Output of a DFT surrogate for known or invented materials.

[ML-r²SCAN] HfRh3 on a germanium (110) substrate: interfacial energy σ = 0.10 J/m2
[ML-r²SCAN] tetragonal lithium yttrium scandium germanide Li2YScGe2 (space group #115): estimated VBM–CBM gap = 0.30 eV
[ML-r2SCAN+rVV10 with HSE06 band edges] Fm-3m LiCl(100) on R3m MoS2(0001): valence band lineup (LiCl measured from MoS2) = -2.19 eV
[ML-r2SCAN+rVV10] Ge23Se47S30 glass (at.%) (remark: a learned potential made the glass): Young's modulus = 12.3 GPa
[ML-r2SCAN+rVV10] trigonal thallium molybdenum selenide Tl2MoSe4(10-10) surface (space group #157), from the bulk band edges: valence band maximum below the vacuum level = 5.14 eV
[ML-r²SCAN] rhombohedral La-Ag-Al compound La3Ag2Al7 (space group #166): formation energy = -0.48 eV per atom
[ML-HSE06+SOC] In0.3125Ga0.6875As0.1875P0.8125/Al0.3125Ga0.6875As0.8125P0.1875 heterojunction, (001) orientation, at the in-plane lattice constant of GaAs (remark: this method failed a lab check): conduction band lineup (Al0.3125Ga0.6875As0.8125P0.1875 measured from In0.3125Ga0.6875As0.1875P0.8125) = 0.15 eV
[ML-r²SCAN] rhombohedral NiSiTe(11-20) surface (space group #166): surface energy σ = 0.76 J/m2
[ML-HSE06] Sr3MgCd2S3O3 (space group P1): estimated VBM–CBM gap = 3.11 eV
[ML-r²SCAN] tetragonal yttrium palladium phosphide YPd7P2 (space group #139), Pd_P–P_Pd double antisite, charge: 0: antisite pair formation energy (nearby sites) = 2.31 eV
[ML-HSE06] monoclinic Ba2GeSb2 (space group #14): electronic dielectric constant = 11.0
[ML-r²SCAN] titanium in nickel at 800 K: Gibbs energy of GB segregation = -0.38 eV
[ML-r2SCAN+rVV10] Ge11Si59As30 glass (at.%) (remark: a learned potential made the glass): formation energy = 0.09 eV per atom
[ML-r²SCAN] rhombohedral La-Ni-Cu-Al compound LaNiCuAl(11-20) surface (space group #160): vacuum work function = 3.48 eV
[ML-r2SCAN+rVV10 with HSE06 band edges] fcc copper (100)/rhombohedral TiNb3O6 (11-20) contact (remark: this method failed a lab check): n-type Schottky barrier = 0.50 eV
[ML-r2SCAN+rVV10 with HSE06 band edges] WC-type molybdenum phosphide (10-11)/rhombohedral cesium oxide (0001) contact (remark: this method failed a lab check): n-type Schottky barrier = 1.65 eV
[ML-HSE06] amorphous Si73Ta16Al11 oxide (remark: a learned potential made the glass): estimated gap with tail states = 5.12 eV
[ML-r²SCAN] Sc3SiCN3 (space group Pm): total (electronic + ionic) dielectric constant = 24.7
[ML-r2SCAN with HSE06 band edges] lutetium diboride on a SiGe (100) substrate (remark: this method failed a lab check): n-type Schottky barrier = 0.48 eV
[ML-r²SCAN] Sr10CeB18S33F12 (space group Cm): electronic dielectric constant = 4.36
[ML-r²SCAN] Zr2Ti3Ge2 (space group R3m): bulk elastic modulus = 121 GPa
[ML-r2SCAN, quasi-harmonic to first order] tetragonal Cr-Ru compound Cr3Ru (space group #123): average linear CTE at room temperature (r2SCAN) = 9.3 ×10⁻⁶ K⁻¹
[an ML model of a learned potential] Cu47Ge17Se36 glass (at.%): specific mass = 4.56 g/cm3
[ML-r²SCAN] Zr13Pd10Cu3Al13 (space group P1), neutral Zr vacancy, Zr-rich: formation energy E_f = 1.53 eV
[ML-r2SCAN+U and HSE06] monoclinic Mn2GeSe4O12 (space group #15): total (electronic + ionic) dielectric constant = 8.4
[ML-r²SCAN] monoclinic Ce4CrFeRu2O12 (space group #14): estimated VBM–CBM gap = 0.00 eV
[ML-r2SCAN+rVV10] amorphous Si81Al19 oxynitride with 19% N (remark: a learned potential made the glass): formation energy = -2.56 eV per atom
[ML-r²SCAN] CsTi7Ir6Pd2Al3Te2 (space group Pmmm): G = 38.5 GPa
[ML-r2SCAN+rVV10 with HSE06 band edges] cubic FeNi3 (110)/tetragonal germanium dioxide (100) contact (remark: this method failed a lab check): n-type Schottky barrier = 0.30 eV
[ML-r²SCAN] tetragonal gallium tin germanide Ga5SnGe (space group #123): formation energy = 0.20 eV per atom
[ML-PBEsol] Zr3TiAu12 (space group P-42m), (103) surface: vacuum work function = 4.59 eV
[ML-r²SCAN] cubic beryllium calcium oxide Be3CaO4 (space group #215): total (electronic + ionic) dielectric constant = 9.3